# Neural-network predictions for real and hypothetical materials

When a NaTaO₃/SrSnO₃ heterostructure, coherently strained to (001)-oriented SrZr₀.₇₅Sn₀.₂₅O₃ is calculated with an ML model of a dielectric-dependent hybrid with spin–orbit coupling (remark: this method failed a lab check), the conduction band offset (SrSnO₃ relative to NaTaO₃) is -0.32 eV.
We ran ML-r²SCAN+rVV10 with HSE06 band edges on Pt(001) bonded to LiNbO₃(112̄0) and found that its Schottky barrier height for electrons is 1.50 eV.